## Zr<sub>3</sub>TiO<sub>8</sub> [I-42m], titanium self-interstitial, in the growth that favours it most
ML-r²SCAN with HSE06 band edges results
remark: further charges may be stable
energy of defect formation with the Fermi level at the gap centre: -0.70 eV

## MgZn<sub>3</sub>Se<sub>4</sub> [P-43m], silver substituting for zinc, in the growth that favours it most
ML-r²SCAN with HSE06 band edges results
remark: further charges may be stable
energy of defect formation with the Fermi level at the gap centre: 0.36 eV

## Na<sub>2</sub>Sc<sub>2</sub>PaTe<sub>2</sub>S<sub>4</sub> [Fdd2], nitrogen substituting for sulfur, in the growth that favours it most
ML-r²SCAN+rVV10 with HSE06 band edges results
remark: further charges may be stable
energy of defect formation with the Fermi level at the gap centre: 1.18 eV

## Mg<sub>6</sub>NiO<sub>8</sub> [Fm-3m], cobalt substituting for nickel
an ML model of the study of a defect (r²SCAN, against HSE06's band edges, with one trapped carrier's self-interaction removed) results
remark: further charges may be stable
ΔE<sub>f</sub> of the defect at midgap under optimal growth conditions for its formation: 0.62 eV